crystal & space group & functional & remark & top optical phonon [cm-1] \\
\hline
pseudo-hollandite TlCr5S8 & - & ML-r2SCAN meta-GGA & without LO-TO splitting & 379 \\
tetragonal LaAgTe2 & P-421m, #113 & ML-r2SCAN+rVV10 & without LO-TO splitting & 148 \\
rhombohedral BaCrP2O7 & R3m, #160 & ML-r2SCAN+U & without LO-TO splitting & 1178 \\
triclinic K2Ti12Te25 & P1, #1 & ML-HSE06 hybrid DFT & without LO-TO splitting & 303 \\
cubic YbIn64 & P-43m, #215 & ML-r2SCAN meta-GGA & without LO-TO splitting & 150 \\
NdInCuAs4S8 & P2 & ML-r2SCAN meta-GGA & without LO-TO splitting & 383 \\
B2 HfRh & - & ML-r2SCAN meta-GGA & without LO-TO splitting & 131 \\
PbYInO4 & Pca21 & ML-HSE06 hybrid DFT & without LO-TO splitting & 614 \\
cubic LaCu3Mo4O12 & Im-3, #204 & ML-r2SCAN meta-GGA & without LO-TO splitting & 668 \\
MgCaSe2 & P21/c & ML-r2SCAN+rVV10 & without LO-TO splitting & 312 \\
orthorhombic Li4Os2PdO7 & Immm, #71 & ML-r2SCAN meta-GGA & without LO-TO splitting & 721 \\
trigonal Cs2ZrHg6GeW & P-31m, #162 & ML-r2SCAN meta-GGA & without LO-TO splitting & 236 \\
orthorhombic La4N2O3 & Pnnm, #58 & ML-r2SCAN meta-GGA & without LO-TO splitting & 583 \\
triclinic La3Os2O9 & P-1, #2 & ML-r2SCAN meta-GGA & without LO-TO splitting & 752 \\
monoclinic NaBiNiWO6 & P21, #4 & ML-r2SCAN meta-GGA & without LO-TO splitting & 854 \\
hexagonal vanadium monoarsenide & P-6m2, #187 & ML-r2SCAN meta-GGA & without LO-TO splitting & 313 \\
trigonal KLi3Ti2F12 & P312, #149 & ML-r2SCAN meta-GGA & without LO-TO splitting & 674 \\
Bi4Ti3S12 & Pc & ML-r2SCAN meta-GGA & without LO-TO splitting & 408 \\
BaGeS3 & C2/c & ML-r2SCAN meta-GGA & without LO-TO splitting & 452 \\
tetragonal magnesium carbodiimide & I-4m2, #119 & ML-r2SCANh & without LO-TO splitting & 2238 \\
hexagonal RbSnSb & P63mc, #186 & ML-r2SCAN+rVV10 & without LO-TO splitting & 176 \\
C2TmTaO6 & C2/c & ML-r2SCANh & without LO-TO splitting & 1514 \\
orthorhombic Tb8CeY5N10 & Cmmm, #65 & ML-r2SCAN meta-GGA & without LO-TO splitting & 499 \\
monoclinic Sr8Zn8TeSe7O8 & C2/c, #15 & ML-r2SCAN meta-GGA & without LO-TO splitting & 603 \\